Estimated by a model fitted to DFT

{"formula": "monoclinic hafnium oxide", "sg": "P2_1/c", "case": "Ti-for-Hf substitution neighboring a Ni-for-Hf substitution", "xc": "surrogate HSE06", "pair binding energy (energy released on pairing) for Ni_Hf• + Ti_Hf× ⇌ (Ni_Hf-Ti_Hf)• [eV]": 0.14}
{"formula": "rocksalt magnesium oxide", "case": "Mn–vacancy pair moving on the Mg sublattice, net charge 0", "xc": "ML-HSE06", "migration barrier [eV]": 2.54}
{"formula": "molybdenite (molybdenum disulfide)", "sg": "P6_3/mmc", "case": "Te-for-S substitution neighboring a Ca-for-Mo substitution", "xc": "estimated HSE06", "pair binding energy (energy released on pairing) for Ca_Mo× + Te_S× + h⁺ ⇌ (Ca_Mo-Te_S)• [eV]": 0.77}
{"formula": "germanium-I", "case": "Be at an interstitial site neighboring a substitutional Ba impurity", "xc": "ML-estimated HSE06", "pair binding energy (energy released on pairing) for Fermi energy at the conduction band edge [eV]": 1.14}
{"formula": "CuAu-type In0.5Ga0.5As", "case": "In-site vacancy neighboring a Na-for-In substitution, ordered alloy", "xc": "ML-HSE06", "pair binding energy (energy released on pairing) for neutral pair from neutral constituents [eV]": 1.1}
{"formula": "β-gallium oxide", "case": "migration of the Hf interstitial, doubly positive", "xc": "ML-predicted r²SCAN", "migration barrier [eV]": 1.86}
{"formula": "α-quartz silica", "case": "Si-on-O antisite neighboring a C-for-Si substitution", "xc": "ML-predicted HSE06", "pair binding energy (energy released on pairing) for C_Si× + Si_O× ⇌ (C_Si-Si_O)× [eV]": 3.23}
{"formula": "α-alumina", "case": "P-for-O substitution neighboring a Na-for-Al substitution", "xc": "ML-predicted HSE06", "pair binding energy (energy released on pairing) for Na_Al× + P_O••• ⇌ (Na_Al-P_O)••• [eV]": 5.43}
{"formula": "Al", "sg": "Fm-3m", "case": "I migration by the vacancy mechanism, fcc, on Al's site, paired with a vacancy of Al", "xc": "ML-predicted r²SCAN", "migration barrier [eV]": 1.02}
{"formula": "hexagonal gallium nitride", "case": "Zn-for-Ga substitution neighboring a Cd-for-Ga substitution", "xc": "estimated HSE06", "pair binding energy (energy released on pairing) for neutral pair from neutral constituents [eV]": 0.36}
{"formula": "beta-silicon nitride", "sg": "P6_3/m", "case": "Mn at an interstitial site neighboring a Sr-for-Si substitution", "xc": "estimated HSE06", "pair binding energy (energy released on pairing) for Fermi energy at the conduction band edge [eV]": -0.24}
{"formula": "monoclinic zirconia", "sg": "P2_1/c", "case": "Cr at an interstitial site neighboring a Cl-for-O substitution", "xc": "ML-predicted HSE06", "pair binding energy (energy released on pairing) for Fermi energy at mid-gap [eV]": -0.16}
{"formula": "wurtzite aluminum nitride", "case": "Mn at an interstitial site neighboring a Mn-for-Al substitution", "xc": "ML-estimated HSE06", "pair binding energy (energy released on pairing) for Fermi energy at the valence band edge [eV]": -0.84}
{"formula": "cubic scandium oxide", "case": "Sr-for-Sc substitution neighboring a N-for-O substitution", "xc": "surrogate HSE06", "remark": "shallow levels aren't counted", "E(1−/0) - E_VBM [eV]": 2.39}
{"formula": "SiC", "sg": "P63mc", "case": "Co migration by the interstitial mechanism, 4H, charge +2", "xc": "surrogate r²SCAN", "migration barrier [eV]": 2.4}
{"formula": "α-calcium fluoride", "case": "Na-for-Ca substitution neighboring a Cl-for-F substitution", "xc": "surrogate HSE06", "remark": "shallow levels aren't counted", "E(1+/2+) - E_VBM [eV]": 0.72}
{"formula": "bulk 2H-tungsten diselenide", "case": "migration of the Ti interstitial, net charge 0", "xc": "ML-estimated HSE06", "migration barrier [eV]": 1.52}
{"formula": "zincblende indium phosphide", "sg": "F-43m", "case": "Sr-for-In substitution neighboring a Hf-for-In substitution", "xc": "estimated HSE06", "pair binding energy (energy released on pairing) for Fermi energy at the valence band edge [eV]": 0.23}
{"formula": "ZrSiO4", "sg": "I41/amd", "case": "interstitial N next to interstitial Na", "xc": "ML-HSE06", "remark": "shallow levels aren't counted", "E(1+/2+) - E_VBM [eV]": 2.13}
{"formula": "diamond cubic silicon", "sg": "Fd-3m", "case": "vanadium at an interstitial site neighboring a substitutional As impurity", "xc": "ML-estimated HSE06", "remark": "shallow levels aren't counted", "E(1+/2+) - E_VBM [eV]": 0.54}
{"formula": "α-tin monoxide", "case": "Mo-for-Sn substitution neighboring a C-for-O substitution", "xc": "ML-HSE06", "remark": "shallow levels aren't counted", "E_CBM - E(0/1+) [eV]": 0.04}
{"formula": "hexagonal La2O3", "sg": "P-3m1", "case": "Al on La's site next to Si on O's site", "xc": "ML-HSE06", "pair binding energy (energy released on pairing) for Al_La× + Si_O•••• ⇌ (Al_La-Si_O)•••• [eV]": 2.01}
{"formula": "zincblende gallium arsenide", "case": "S-for-As substitution neighboring a B-for-Ga substitution", "xc": "estimated HSE06", "pair binding energy (energy released on pairing) for Fermi energy at the valence band edge [eV]": -0.27}
{"formula": "anatase titanium dioxide", "case": "migration of the Fe interstitial, doubly positive", "xc": "surrogate HSE06", "migration barrier [eV]": 0.87}